Estimated by a model fitted to DFT

According to ML-r2SCAN+rVV10, a film of ZrNi3(10-10) on Cu3Sn(001) has a W_sep of 3.5 J/m2.
According to ML-r2SCAN+rVV10, a film of InP(110) on CuGaS2(101) has a W_sep of 0.9 J/m2.
At the ML-r2SCAN+rVV10 level, a film of Sb2Te(0001) on CuAl2(211) shows a W_sep of 0.9 J/m2.
At the ML-r2SCAN+rVV10 level, a film of Au(111) on Ti3Al(20-21) shows a W_sep of 4 J/m2.